Estimates, from a fitted model

# ML-estimated bulk modulus [gigapascals]; ML-estimated elastic modulus [GPa]; ML-estimated thermal conductivity [W/(m K)]; ML-estimated polycrystalline shear modulus [GPa]
Co2InC is 190 199 21.7 78
YFe4As12 is 120 204 3.17 87
CrAs0.51Sb0.49 is 90 149 11.3 60
Sr2HoTaO6 is 150 199 2.59 79
KScGeO4 is 79 102 3.13 39.0
Sc2Si4P6C is 75 134 5.6 54
NdMn2P2 (I4/mmm) is 80 129 5.01 51
Gd3B4Pd4 is 130 137 13.1 52
Zn3Ir is 140 141 25.4 52
Fe1.08S0.59Se0.41 (P4/nmm) is 36 57 4.65 22.8
MgIn2Te4 is 26 33.8 1.36 13.2
CrH2S4 (Pnma) is 17 25.3 2.18 10.1
Cs0.04Rb0.96I is 11 12.7 1.64 5.00
InSe2 is 32 40.0 1.46 15.6
Pb(BrO3)2 is 26 36.8 1.58 14.4
Sr3Mg3TiO8 is 120 201 2.33 79
CaPt2Ge is 130 107 15.7 39.3
FeSb is 80 144 5.6 57
LaHSO5 is 75 84 2.47 32.3
Sr3Ge3H2RuPt3 is 90 105 8.2 40.2
Eu3Te4 is 42 49.6 1.00 20.0
Nd7AsPd6O25 is 160 165 3.13 63
Cr3PdN (P-4m2) is 190 235 8.3 90
Nd2Se3O12 is 63 71 2.12 27.5